This document contains no calculations or measurements, only machine-learned estimates of what each named method would give. Some random noise has been added.

For a film of NiAl(110) on α-MoB-type MoB(110) with Cl impurities at 9.8e14 cm⁻² at the interface (remark: not checked against measurements), we find the ML-r2SCAN work of separation (relaxed, with the impurity staying on whichever surface gives the lower energy) to be 0.3 J/m2.
When the Pt(111)/delafossite-type PdCoO2(01-12) stack with 5.8 atoms of O per square nanometre between the layers (remark: not checked against measurements) is treated with ML-r2SCAN, the relaxed work of separation (cost per unit area of detaching the film, with the impurity on the more favourable face) is about 1.1 J/m2.
Based on ML-HSE06, the pair binding strength (energy by which the neutral pair lies below its separate neutral constituents) for substitutional As on the B site and the Ni_B substitutional defect on neighbouring sites in BN (P63/mmc) is estimated at 1.4 eV.
The pair binding energy obtained with ML-HSE06 for a vacancy on the Mo sublattice and one Ag atom adsorbed on the sheet in adjacent positions in the monolayer MoTe2 lattice (remark: all defects neutral) is 2.2 eV.
Note that the ML-HSE06 defect-defect binding energy for H on the As sublattice paired with one Pt atom in an interstitial position at nearest-neighbour distance in GaAs (remark: all defects neutral) is 2.7 eV.
System: an extra Hf atom between lattice sites bound to the vacancy-centred Zn4V cluster in Ge (Fd-3m); functional: ML-HSE06; sequential binding energy (energy with which the preformed neutral cluster holds one further neutral interstitial): 2.3 eV.
